Surrogate-model predictions

ML-predicted HSE predicts that Sc on Ge's site next to interstitial Mn in rutile GeO2 in P42/mnm has a binding energy of the complex for (Sc$_\text{Ge}$-Mn$_\text{i}$)$^{+3}$ formed from Sc$_\text{Ge}^{-1}$ + Mn$_\text{i}^{+4}$ (positive if bound) of 2.13 eV. estimated HSE predicts that phosphorus-site selenium complexed with gallium-site silicon (Se$_\text{P}$–Si$_\text{Ga}$) in gallium(III) phosphide has a binding energy of the complex for neutral defects (positive if bound) of -0.17 eV. estimated HSE gives zirconium-site germanium complexed with oxygen on the zirconium site (Ge$_\text{Zr}$–O$_\text{Zr}$) in baddeleyite (zirconium oxide) a binding energy of the complex for (Ge$_\text{Zr}$-O$_\text{Zr}$)$^{-4}$ formed from Ge$_\text{Zr}^{-2}$ + O$_\text{Zr}^{-2}$ (positive if bound) of 0.34 eV. surrogate HSE predicts that silicon-site silver complexed with cobalt in an interstitial position (Ag$_\text{Si}$–Co$_\text{i}$) in sinoite (disilicon dinitride oxide) has a binding energy of the complex for (Ag$_\text{Si}$-Co$_\text{i}$)$^{+1}$ formed from Ag$_\text{Si}^{0}$ + Co$_\text{i}^{+1}$ (positive if bound) of 2.35 eV. surrogate HSE gives zinc-site rhenium complexed with iron in an interstitial position (Re$_\text{Zn}$–Fe$_\text{i}$) in zincblende zinc(II) sulfide a binding energy of the complex for (Re$_\text{Zn}$-Fe$_\text{i}$)$^{0}$ formed from Re$_\text{Zn}^{0}$ + Fe$_\text{i}^{0}$ (positive if bound) of 0.59 eV. ML-estimated HSE predicts that Sc on Ga's site next to interstitial Li in zinc-blende GaAs in F-43m has a binding energy of the complex for (Sc$_\text{Ga}$-Li$_\text{i}$)$^{+1}$ formed from Sc$_\text{Ga}^{0}$ + Li$_\text{i}^{+1}$ (positive if bound) of 0.07 eV. ML-HSE predicts that oxygen-site nitrogen complexed with titanium-site strontium (N$_\text{O}$–Sr$_\text{Ti}$) in anatase titania has a binding energy of the complex for (N$_\text{O}$-Sr$_\text{Ti}$)$^{+3}$ formed from N$_\text{O}^{+5}$ + Sr$_\text{Ti}^{-2}$ (positive if bound) of 1.3 eV. estimated HSE gives Zr on Cu's site next to interstitial Mn in Cu2O in Pn-3m a binding energy of the complex for (Zr$_\text{Cu}$-Mn$_\text{i}$)$^{+1}$ formed from Zr$_\text{Cu}^{+1}$ + Mn$_\text{i}^{0}$ (positive if bound) of 0.76 eV. ML-predicted HSE predicts that gallium-site hafnium complexed with antimony-site silicon (Hf$_\text{Ga}$–Si$_\text{Sb}$) in gallium(III) antimonide has a binding energy of the complex for (Hf$_\text{Ga}$-Si$_\text{Sb}$)$^{0}$ formed from Hf$_\text{Ga}^{+1}$ + Si$_\text{Sb}^{-1}$ (positive if bound) of 0.37 eV. ML-predicted HSE gives fluorine in an interstitial position complexed with nitrogen in an interstitial position (F$_\text{i}$–N$_\text{i}$) in m-hafnium dioxide a binding energy of the complex for (F$_\text{i}$-N$_\text{i}$)$^{+1}$ formed from F$_\text{i}^{-1}$ + N$_\text{i}^{+2}$ (positive if bound) of 1.26 eV. surrogate HSE predicts that zirconium-site antimony complexed with hafnium-site silicon (Sb$_\text{Zr}$–Si$_\text{Hf}$) in ordered Hf$_{0.5}$Zr$_{0.5}$O$_2$ in Pc, monoclinic (alloy in an ordered configuration) has a binding energy of the complex for Fermi level at the host's own trapped hole's level (positive if bound) of 0.16 eV. ML-HSE gives oxygen-site arsenic complexed with indium-site silicon (As$_\text{O}$–Si$_\text{In}$) in bixbyite indium sesquioxide a binding energy of the complex for (As$_\text{O}$-Si$_\text{In}$)$^{+4}$ formed from As$_\text{O}^{+3}$ + Si$_\text{In}^{+1}$ (positive if bound) of 0.83 eV. surrogate HSE gives a vacancy of Si next to interstitial N in zinc-blende SiGe in F-43m (an ordered alloy) a binding energy of the complex for neutral defects (positive if bound) of 1.87 eV. surrogate HSE gives gallium-site magnesium complexed with cobalt in an interstitial position (Mg$_\text{Ga}$–Co$_\text{i}$) in gallium(III) nitride a binding energy of the complex for (Mg$_\text{Ga}$-Co$_\text{i}$)$^{0}$ formed from Mg$_\text{Ga}^{-1}$ + Co$_\text{i}^{+1}$ (positive if bound) of 0.77 eV. ML-HSE predicts that carbon-site tin complexed with fluorine in an interstitial position (Sn$_\text{C}$–F$_\text{i}$) in 4H-carborundum has a binding energy of the complex for neutral defects (positive if bound) of 1.88 eV. ML-HSE predicts that silicon-site phosphorus complexed with iron in an interstitial position (P$_\text{Si}$–Fe$_\text{i}$) in zircon-type hafnium orthosilicate has a binding energy of the complex for (P$_\text{Si}$-Fe$_\text{i}$)$^{-5}$ formed from P$_\text{Si}^{-3}$ + Fe$_\text{i}^{-2}$ (positive if bound) of 0.92 eV. surrogate HSE predicts that a substitutional nitrogen dopant complexed with sodium in an interstitial position (N$_\text{Si}$–Na$_\text{i}$) in elemental silicon has a binding energy of the complex for (N$_\text{Si}$-Na$_\text{i}$)$^{+1}$ formed from N$_\text{Si}^{0}$ + Na$_\text{i}^{+1}$ (positive if bound) of 0.31 eV. ML-estimated HSE predicts that In on Be's site next to Lu on Be's site in wurtzite BeO in P63mc has a binding energy of the complex for E$_F$ at midgap (positive if bound) of -0.65 eV. surrogate HSE predicts that silicon-site aluminum complexed with oxygen-site tellurium (Al$_\text{Si}$–Te$_\text{O}$) in α-quartz silicon dioxide has a binding energy of the complex for (Al$_\text{Si}$-Te$_\text{O}$)$^{-1}$ formed from Al$_\text{Si}^{-1}$ + Te$_\text{O}^{0}$ (positive if bound) of 0.33 eV. surrogate HSE predicts that oxygen-site chlorine complexed with tin-site iron (Cl$_\text{O}$–Fe$_\text{Sn}$) in cassiterite (stannic oxide) has a binding energy of the complex for (Cl$_\text{O}$-Fe$_\text{Sn}$)$^{+2}$ formed from Cl$_\text{O}^{+1}$ + Fe$_\text{Sn}^{+1}$ (positive if bound) of -0.14 eV. estimated HSE predicts that Al on B's site next to Zr on B's site in h-BN in P63/mmc has a binding energy of the complex for (Al$_\text{B}$-Zr$_\text{B}$)$^{0}$ formed from Al$_\text{B}^{0}$ + Zr$_\text{B}^{0}$ (positive if bound) of 0.58 eV. ML-estimated HSE predicts that yttrium-site lutetium complexed with yttrium-site magnesium (Lu$_\text{Y}$–Mg$_\text{Y}$) in C-type yttrium(III) oxide has a binding energy of the complex for (Lu$_\text{Y}$-Mg$_\text{Y}$)$^{0}$ formed from Lu$_\text{Y}^{0}$ + Mg$_\text{Y}^{0}$ (positive if bound) of 0.12 eV. ML-HSE predicts that selenium-site fluorine complexed with selenium-site nitrogen (F$_\text{Se}$–N$_\text{Se}$) in 2H-tungsten(IV) selenide in P6$_3$/mmc, hexagonal has a binding energy of the complex for E$_F$ at midgap (positive if bound) of 0.81 eV. ML-estimated HSE gives phosphorus-site gallium complexed with lithium in an interstitial position (Ga$_\text{P}$–Li$_\text{i}$) in indium(III) phosphide a binding energy of the complex for (Ga$_\text{P}$-Li$_\text{i}$)$^{-1}$ formed from Ga$_\text{P}^{-2}$ + Li$_\text{i}^{+1}$ (positive if bound) of 0.81 eV.